Surrogate-model predictions

With ML-predicted r2SCAN+rVV10, we obtain for a Ti(0001)/KBr(001) stack (remark: this method failed a lab check: a work of adhesion's change between two substrates) an ideal work of separation (W_sep) of 0.59 J/m².

With ML-predicted r2SCAN+rVV10, we obtain for KTbS₂(0001) (R-3m) grown on Ag₂O₃(110) (Fdd2) a separation work of 0.95 J/m².

Calculations on HoRh(111) (Pm-3m) grown on FeRh(111) (Pm-3m) with ML-predicted r2SCAN+rVV10 yield a separation work of 3.91 J/m².

Calculations on ScSb(100) (Fm-3m) grown on RuO₂(110) (P4₂/mnm) with ML-predicted r2SCAN+rVV10 yield a separation work of 2.48 J/m².

With ML-predicted r2SCAN+rVV10, we obtain for Mo₅Si₃(100) (I4/mcm) grown on CaTe(100) (Fm-3m) (remark: this method failed a lab check: work of separation) a separation work of 1.52 J/m².

With ML-predicted r2SCAN+rVV10, we obtain for Fm-3m YH2(110) on P-3m1 Li2CeP2(0001) (remark: this method failed a lab check: work of separation) a separation work of 1.46 J/m².

Calculations on Pm-3m BaMoO3(111) on Fm-3m Pt(111) with ML-predicted r2SCAN+rVV10 yield a separation work of 4.35 J/m².

With ML-predicted r2SCAN+rVV10, we obtain for Cd(0001) (P6₃/mmc) grown on NiSb₂(101) (Pnnm) a separation work of 1.01 J/m².